Calculated results with some random noise added

Calculations on a complex of substitutional N on the O site and a single Sr atom replacing Hf at nearest-neighbour separation in monoclinic HfO2 with approximate HSE06 (remark: N_O–Sr_Hf(0) has rearranged away from the named sites; the host may rearrange around N_O–Sr_Hf(0); the host may rearrange around Sr_Hf(0)) yield a binding energy for all-neutral constituents of 3.07 eV.